Surrogate-model predictions

Calculations on Pnma IrSi(011) on I4/mmm SrGa4(103) with estimated r2SCAN+rVV10 yield a work of separation of 2.18 J/m². Calculations on Im-3m W(100) on a R-3m BaTiF6(10-10) substrate with estimated r2SCAN+rVV10 (remark: this method failed a lab check: work of separation) yield a work of separation of 1.07 J/m². With estimated r2SCAN+rVV10, we obtain for P63/mmc Hf3Al3C5(0001) on I-4 Ti3Ge(101) a work of separation of 2.81 J/m². With estimated r2SCAN+rVV10, we obtain for P4/nmm TaMoN(001) on an I-42d CuPN2(101) substrate (remark: this method failed a lab check: work of separation) a work of separation of 2.02 J/m².